Estimated by a model fitted to DFT

Formula & Theory & Remark & Interfacial work of separation [J/m2] \\
\hline
Ni(001)/V-terminated aluminium diboride-structured VB$_{2}$(0001) & estimated r2SCAN+rVV10 & this method has passed no lab check, and failed one on pairs that react & 5.72 \\
cubic BaMoO$_{3}$(100)/cubic SrTiO$_{3}$(100) interface & estimated r2SCAN+rVV10 & this method failed a lab check: work of separation & 2.89 \\
cubic CoSi$_{2}$(110)/C49 ZrSi$_{2}$(021) interface & estimated r2SCAN+rVV10 & - & 2.92 \\
monoclinic As$_{2}$Te$_{3}$(001)/rhombohedral KNdS$_{2}$(10-11) interface & estimated r2SCAN+rVV10 & - & 0.4 \\
Cmcm CrB(010) on Pm-3m Cu3Au(100) & estimated r2SCAN+rVV10 & - & 3.81 \\
Cmcm Zr3AlN(001) on R-3m Bi(0001) & estimated r2SCAN+rVV10 & - & 1.59 \\
orthorhombic Nb$_{2}$C(100)/rhombohedral Ni$_{3}$Se$_{2}$(10-11) interface & estimated r2SCAN+rVV10 & - & 2.63 \\
rhombohedral RbTbSe$_{2}$(10-11)/rhombohedral RbSmSe$_{2}$(10-11) interface & estimated r2SCAN+rVV10 & - & 0.7 \\